Machine-learning estimates, not calculations

At the ML-predicted r2SCAN+rVV10 level, Nb3B2(111) (P4/mbm) grown on MgSb2O6(101) (P4_2/mnm) (remark: this method failed a lab check: work of separation) shows a work per unit area to separate the interface into two free surfaces of 3.46 J/m^2.

At the ML-predicted r2SCAN+rVV10 level, La(0001) (P6_3/mmc) grown on YNiBi(100) (F-43m) (remark: this method failed a lab check: work of separation) shows a work per unit area to separate the interface into two free surfaces of 1.94 J/m^2.

According to ML-predicted r2SCAN+rVV10, Zr5Te4(110) (I4/m) grown on InI(001) (Cmcm) (remark: this method failed a lab check: work of separation) has a work per unit area to separate the interface into two free surfaces of 0.5 J/m^2.

According to ML-predicted r2SCAN+rVV10, P4/nmm LaCuOS(001) on P-4m2 InGaAs2(001) [zincblende (100)] has a work per unit area to separate the interface into two free surfaces of 1.46 J/m^2.

According to ML-predicted r2SCAN+rVV10, CdTe(110) (F-43m) grown on KO(110) (Cmce) has a work per unit area to separate the interface into two free surfaces of 0.83 J/m^2.

At the ML-predicted r2SCAN+rVV10 level, Be(10-10) (P6_3/mmc) grown on Fe4N(110) (Pm-3m) shows a work per unit area to separate the interface into two free surfaces of 4.1 J/m^2.

At the ML-predicted r2SCAN+rVV10 level, Ta2Ni(110) (I4/mcm) grown on MgTe(10-10) (P6_3mc) (remark: this method failed a lab check: work of separation) shows a work per unit area to separate the interface into two free surfaces of 2.29 J/m^2.

According to ML-predicted r2SCAN+rVV10, Sc4C3(110) (I-43d) grown on LaScO3(001) (Pnma) has a work per unit area to separate the interface into two free surfaces of 1.8 J/m^2.

At the ML-predicted r2SCAN+rVV10 level, the Sc(0001)–NiGe(210) interface (remark: this method has passed no lab check, and failed one on pairs that react) shows a reversible work per unit area to separate the interface into two free surfaces of 3.19 J/m^2.

At the ML-predicted r2SCAN+rVV10 level, I4/mmm Sr4P2O(110) on P21/c HfO2(10-1) shows a work per unit area to separate the interface into two free surfaces of 1.13 J/m^2.

According to ML-predicted r2SCAN+rVV10, P-6m2 NbN(10-10) on Pm-3m CoAl(100) has a work per unit area to separate the interface into two free surfaces of 4.61 J/m^2.

According to ML-predicted r2SCAN+rVV10, LiOH(001) (P4/nmm) grown on NaYS2(10-14) (R-3m) has a work per unit area to separate the interface into two free surfaces of 0.51 J/m^2.